Neural-network predictions for possibly hypothetical materials (not first-principles results)

[ML-r²SCAN+rVV10] Cd₃MgS₄ (space group P-43m, cubic), single Cd ↔ Mg site swap, charge: 0: close anti-site pair energy = -0.03 eV
[ML-r²SCAN+rVV10] As₂Se₃ (arsenic triselenide) (space group R-3m, rhombohedral), single As ↔ Se site swap, charge: 0: close anti-site pair energy = 1.00 eV
[ML-r2SCAN meta-GGA] BCo₂Nb (space group P2₁/c, monoclinic), single B ↔ Co site swap, charge: 0: close anti-site pair energy = 2.92 eV
[ML-r2SCAN meta-GGA] AsP₆Ti₁₀Y₄ (space group I4mm, tetragonal), single Y ↔ Ti site swap, charge: 0: close anti-site pair energy = 1.57 eV
[ML-r2SCAN meta-GGA] HfPdSi (space group Pnma, orthorhombic), single Pd ↔ Si site swap, charge: 0: close anti-site pair energy = 2.45 eV
[ML-r2SCAN meta-GGA] MnS (manganese sulfide) (space group P4/nmm, tetragonal), single Mn ↔ S site swap, charge: 0: close anti-site pair energy = 7.77 eV
[ML-r2SCAN meta-GGA] Ir₃Sn₇ (space group Im-3m, cubic), single Ir ↔ Sn site swap, charge: 0: close anti-site pair energy = 3.49 eV
[ML-r2SCAN meta-GGA] Bi₂O₂Se (bismuth oxyselenide) (space group I4/mmm, tetragonal), single O ↔ Se site swap, charge: 0: close anti-site pair energy = 3.41 eV
[ML-r2SCAN meta-GGA] Li₃O₄W (space group P2/c, monoclinic), single Li ↔ W site swap, charge: 0: close anti-site pair energy = 2.31 eV
[ML-r2SCAN meta-GGA] MgSr₂Zn₅ (space group Cmcm, orthorhombic), single Mg ↔ Zn site swap, charge: 0: close anti-site pair energy = -0.06 eV
[ML-r²SCAN+rVV10] GdHS₂ (space group R-3m, rhombohedral), single S ↔ H site swap, charge: 0: close anti-site pair energy = 3.18 eV
[ML-r2SCAN meta-GGA] Ag₂CdS₃SiTe (space group Cm, monoclinic), single Ag ↔ Cd site swap, charge: 0: close anti-site pair energy = 0.05 eV
[ML-r2SCAN meta-GGA] AlGe₅La₁₂ (space group Immm, orthorhombic), single La ↔ Al site swap, charge: 0: close anti-site pair energy = 1.55 eV
[ML-r2SCAN meta-GGA] Hf₅Si₆Ti (space group I-4, tetragonal), single Si ↔ Hf site swap, charge: 0: close anti-site pair energy = 4.40 eV
[ML-r2SCAN meta-GGA] CaSnO₃ (calcium stannate) (space group Pnma, orthorhombic), single Ca ↔ Sn site swap, charge: 0: close anti-site pair energy = 2.53 eV
[ML-r²SCAN+rVV10] GeS₄Y₅ (space group I4/m, tetragonal), single Ge ↔ Y site swap, charge: 0: close anti-site pair energy = 8.37 eV